Surrogate-model predictions

o-hafnia [Pca21, no. 29], Be_Hf-N_O pair / estimated HSE / E_bind (positive means attraction) for neutral pair from neutral constituents: 3.08 eV
bixbyite indium(III) oxide [Ia-3, no. 206], La_In-Mo_In pair / estimated HSE / E_bind (positive means attraction) for neutral pair from neutral constituents: 0.15 eV
silicon-I, Co_i-Mn_i pair / ML-HSE / E_bind (positive means attraction) for Co_i¹⁺ + Mn_i⁰ -> (Co_i–Mn_i)¹⁺: 0.47 eV
wurtzite aluminum nitride [P63mc, no. 186], P_N-H_i pair / ML-estimated HSE / E_bind (positive means attraction) for P_N⁰ + H_i¹⁻ -> (P_N–H_i)¹⁻: 0.25 eV
h-BN [P63/mmc], Sn on B's site next to interstitial C / ML-HSE / E_bind (positive means attraction) for neutral pair from neutral constituents: 2.08 eV
monoclinic gallium(III) oxide, S_O-Ni_i pair / estimated HSE / E_bind (positive means attraction) for neutral pair from neutral constituents: 0.22 eV
wurtzite gallium nitride [P63mc, no. 186], Fe_Ga-Na_i pair / surrogate HSE / E_bind (positive means attraction) for neutral pair from neutral constituents: 1.23 eV
monoclinic ZrO2 [P21/c], Y on Zr's site next to interstitial K / ML-HSE / E_bind (positive means attraction) for Fermi level at the conduction band minimum: 0.16 eV
C-type yttria, Ga_Y-Si_Y pair / ML-HSE / E_bind (positive means attraction) for Ga_Y¹⁻ + Si_Y¹⁻ -> (Ga_Y–Si_Y)²⁻: 0.73 eV
zircon-type hafnium silicate, C_Si-V_Si pair / ML-estimated HSE / E_bind (positive means attraction) for C_Si¹⁺ + V_Si⁰ -> (C_Si–V_Si)¹⁺: 0.96 eV
alpha-quartz silica [P3221, no. 154], As_O-Y_Si pair / estimated HSE / E_bind (positive means attraction) for As_O²⁺ + Y_Si¹⁺ -> (As_O–Y_Si)³⁺: 5.21 eV
CuAu-type InGaAs2, Y_In-Cu_i pair, chemically ordered alloy / ML-estimated HSE / E_bind (positive means attraction) for Y_In⁰ + Cu_i¹⁺ -> (Y_In–Cu_i)¹⁺: 0.11 eV